{"compound": "interface of InxGa1−xAs (x = 0.625) with InxAl1−xAs (x = 0.1875) on a (001) AlAs0.25Sb0.75 substrate", "method": "ML-HSE06 with spin–orbit coupling", "remark": "this method failed a lab check", "conduction band discontinuity ΔE_c (positive if higher in In0.1875Al0.8125As) [eV]": 0.9}
{"compound": "interface of InAs with In0.125Al0.875As0.6875Sb0.3125 on a (001) In0.25Al0.75As substrate", "method": "ML-HSE06 with spin–orbit coupling", "remark": "this method failed a lab check", "conduction band discontinuity ΔE_c (positive if higher in In0.125Al0.875As0.6875Sb0.3125) [eV]": 1.0}
{"compound": "interface of ZnxCd1−xSe (x = 0.5625) with GaAs1−xSbx (x = 0.1875) on a (110) GaAs substrate", "method": "ML-HSE06 with spin–orbit coupling", "remark": "this method failed a lab check", "conduction band discontinuity ΔE_c (positive if higher in GaAs0.8125Sb0.1875) [eV]": 0.3}
{"compound": "interface of In0.0625Al0.625Ga0.3125As0.9375P0.0625 with In0.5625Al0.4375As0.75Sb0.25 on a (001) InP substrate", "method": "ML-HSE06 with spin–orbit coupling", "remark": "this method failed a lab check", "conduction band discontinuity ΔE_c (positive if higher in In0.5625Al0.4375As0.75Sb0.25) [eV]": -0.3}
{"compound": "interface of GaP1−xSbx (x = 0.4375) with Si1−xGex (x = 0.375) on a (001) InP substrate", "method": "ML-HSE06 with spin–orbit coupling", "remark": "this method failed a lab check", "conduction band discontinuity ΔE_c (positive if higher in Si0.625Ge0.375) [eV]": -0.6}
{"compound": "interface of MgxZn1−xO (x = 0.375) with GaN on a (0001) GaN substrate", "method": "ML-HSE06 with spin–orbit coupling", "remark": "this method failed a lab check", "conduction band discontinuity ΔE_c (positive if higher in GaN) [eV]": -0.2}
{"compound": "interface of In0.1875Ga0.8125As0.8125Sb0.1875 with In0.4375Al0.5625As0.75Sb0.25 on a (001) InP0.875Sb0.125 substrate", "method": "ML-HSE06 with spin–orbit coupling", "remark": "this method failed a lab check", "conduction band discontinuity ΔE_c (positive if higher in In0.4375Al0.5625As0.75Sb0.25) [eV]": 0.5}
{"compound": "interface of In0.4375Al0.5Ga0.0625P with GaAs1−xPx (x = 0.6875) on a (001) AlP0.75Sb0.25 substrate", "method": "ML-HSE06 with spin–orbit coupling", "remark": "this method failed a lab check", "conduction band discontinuity ΔE_c (positive if higher in GaAs0.3125P0.6875) [eV]": 0.1}
{"compound": "interface of InxGa1−xAs (x = 0.625) with Al0.1875Ga0.8125As0.875P0.125 on a (001) GaAs substrate", "method": "ML-HSE06 with spin–orbit coupling", "remark": "this method failed a lab check", "conduction band discontinuity ΔE_c (positive if higher in Al0.1875Ga0.8125As0.875P0.125) [eV]": 0.7}
{"compound": "interface of AlAs1−xPx (x = 0.25) with Al0.5Ga0.5As0.75P0.25 on a (001) GaP substrate", "method": "ML-HSE06 with spin–orbit coupling", "remark": "this method failed a lab check", "conduction band discontinuity ΔE_c (positive if higher in Al0.5Ga0.5As0.75P0.25) [eV]": 0.3}
{"compound": "interface of CdSe with AlAs on a (001) InP substrate", "method": "ML-HSE06 with spin–orbit coupling", "remark": "this method failed a lab check", "conduction band discontinuity ΔE_c (positive if higher in AlAs) [eV]": 0.8}
{"compound": "interface of InxAl1−xP (x = 0.375) with In0.0625Ga0.9375As0.1875P0.8125 on a (001) GaAs substrate", "method": "ML-HSE06 with spin–orbit coupling", "remark": "this method failed a lab check", "conduction band discontinuity ΔE_c (positive if higher in In0.0625Ga0.9375As0.1875P0.8125) [eV]": 0.1}
{"compound": "interface of In0.6875Al0.0625Ga0.25As with In0.0625Al0.5625Ga0.375As0.375Sb0.625 on a (001) GaAs substrate", "method": "ML-HSE06 with spin–orbit coupling", "remark": "this method failed a lab check", "conduction band discontinuity ΔE_c (positive if higher in In0.0625Al0.5625Ga0.375As0.375Sb0.625) [eV]": 0.7}
{"compound": "interface of HgxZn1−xSe (x = 0.5) with InP on a (110) InP substrate", "method": "ML-HSE06 with spin–orbit coupling", "remark": "this method failed a lab check", "conduction band discontinuity ΔE_c (positive if higher in InP) [eV]": 0.6}
{"compound": "interface of Ge with InP on a (001) GaAs substrate", "method": "ML-HSE06 with spin–orbit coupling", "remark": "this method failed a lab check", "conduction band discontinuity ΔE_c (positive if higher in InP) [eV]": -0.1}
{"compound": "interface of Ge with Al0.3125Ga0.6875As0.5625Sb0.4375 on a (110) GaAs substrate", "method": "ML-HSE06 with spin–orbit coupling", "remark": "this method failed a lab check", "conduction band discontinuity ΔE_c (positive if higher in Al0.3125Ga0.6875As0.5625Sb0.4375) [eV]": 0.1}
{"compound": "In0.9375Ga0.0625Sb/In0.875Ga0.125Sb on In0.875Ga0.125Sb(001)", "method": "ML-HSE06 with spin–orbit coupling", "remark": "this method failed a lab check", "conduction band discontinuity ΔE_c (positive if higher in In0.875Ga0.125Sb) [eV]": 0.0}
{"compound": "interface of GaP with GaAs on a (001) InAs substrate", "method": "ML-HSE06 with spin–orbit coupling", "remark": "this method failed a lab check", "conduction band discontinuity ΔE_c (positive if higher in GaAs) [eV]": -0.1}
{"compound": "interface of GaAs1−xPx (x = 0.3125) with ZnS1−xTex (x = 0.375) on a (001) GaAs substrate", "method": "ML-HSE06 with spin–orbit coupling", "remark": "this method failed a lab check", "conduction band discontinuity ΔE_c (positive if higher in ZnS0.625Te0.375) [eV]": 0.1}
{"compound": "interface of ZnxCd1−xSe (x = 0.3125) with ZnSe1−xTex (x = 0.875) on a (001) GaSb substrate", "method": "ML-HSE06 with spin–orbit coupling", "remark": "this method failed a lab check", "conduction band discontinuity ΔE_c (positive if higher in ZnSe0.125Te0.875) [eV]": 1.0}
{"compound": "interface of AlxGa1−xP (x = 0.125) with InAs on a (001) GaAs0.3125P0.6875 substrate", "method": "ML-HSE06 with spin–orbit coupling", "remark": "this method failed a lab check", "conduction band discontinuity ΔE_c (positive if higher in InAs) [eV]": -0.8}
{"compound": "In0.25Ga0.75As0.75Sb0.25/AlAs0.75Sb0.25 on ZnS(110)", "method": "ML-HSE06 with spin–orbit coupling", "remark": "this method failed a lab check", "conduction band discontinuity ΔE_c (positive if higher in AlAs0.75Sb0.25) [eV]": -0.1}
{"compound": "In0.0625Al0.9375Sb/Al0.1875Ga0.8125Sb on GaAs(001)", "method": "ML-HSE06 with spin–orbit coupling", "remark": "this method failed a lab check", "conduction band discontinuity ΔE_c (positive if higher in Al0.1875Ga0.8125Sb) [eV]": 0.2}
{"compound": "interface of AlxGa1−xAs (x = 0.0625) with CdS1−xSex (x = 0.875) on a (001) GaAs substrate", "method": "ML-HSE06 with spin–orbit coupling", "remark": "this method failed a lab check", "conduction band discontinuity ΔE_c (positive if higher in CdS0.125Se0.875) [eV]": -0.7}